Output of a DFT surrogate for possibly hypothetical materials:

With ML-r2SCAN meta-GGA, we obtain for a neutral Mn vacancy in tetragonal TaNb2Mn3 (P4/mmm, tetragonal) (at the Mn-rich extreme) a formation energy of 2.5 eV.
With ML-r²SCAN+rVV10, we obtain for amorphous La13.2Nb13.2Sc8.3O65.3 (remark: a learned potential made the glass) a density of 5.3 g/cm³.
Calculations on cubic TiSn26C27 (F-43m, cubic) with ML-r²SCANh yield a formation energy of 0.3 eV per atom.
Calculations on P63/mmc CrSb(10-10) on Cmcm YGe3(010) with ML-r²SCAN+rVV10 (remark: this method failed a lab check) yield a work of separation of 2.0 J/m².
Calculations on trigonal ZnGe4C4 (P-3m1, trigonal) with ML-r2SCAN meta-GGA yield a predicted band gap of 0.0 eV.
With ML-r²SCAN with HSE06 band edges, we obtain for Al substituting for Zn in tetragonal ordered Mg0.75Zn0.25O (P4/mmm, tetragonal) (remark: further charges may be stable) a transition level above valence band (+1/0) of 4.5 eV.
With ML-r2SCAN meta-GGA, we obtain for a (012)-oriented orthorhombic CaHf3N5 surface (Cmcm, orthorhombic) a work function of 4.3 eV.
With ML-r2SCAN meta-GGA, we obtain for monoclinic Y2MnNiSi2 (P2_1/m, monoclinic) a bulk modulus of 96 GPa.
With ML-r²SCAN with HSE06's shift, we obtain for amorphous Si55Ga45 oxide (remark: a learned potential made the glass; this method failed a lab check) a predicted Tauc gap of 4.7 eV.
With ML-HSE06 hybrid DFT, we obtain for monoclinic Ca5As4P4 (C2/m, monoclinic) an electronic permittivity of 8.
Calculations on amorphous GaAsSe (atomic ratio Ga:As:Se = 16:11:73) with ML-r²SCAN+D3 (remark: a learned potential made the glass) yield a formation energy of -0.2 eV/atom.
Calculations on the ZrSi/GaN(000-1) interface with ML-r2SCAN meta-GGA yield an interface energy of 0.6 J/m².
Calculations on the a-HfO2/Ti3In interface with ML-r2SCAN meta-GGA (remark: a learned potential made the glass; this method failed a lab check) yield an effective work function of 3.6 eV.
With ML-r²SCAN+rVV10, we obtain for amorphous InGaAsS (atomic ratio In:Ga:As:S = 13:12:22:53) (remark: a learned potential made the glass) a Young's modulus of 31 GPa.
Calculations on rhombohedral RaAl2Si2 (R-3m, rhombohedral) with ML-G0W0 with spin-orbit coupling yield a predicted band gap of 0.2 eV.
With an ML model of the study of adsorption in HSE06+D4 (starting from r²SCAN+rVV10's structures), we obtain for a (103)-oriented tetragonal LiAlTe2 surface (I-42d, tetragonal) an adsorption energy of CO by HSE06+D4 of -0.5 eV.